# A fitted model's guesses for known or invented materials (not first-principles results)

Ba5La10Se12O8 (space group R-3m); ML-r2SCAN+rVV10; transverse acoustic velocity: 2.3 km s⁻¹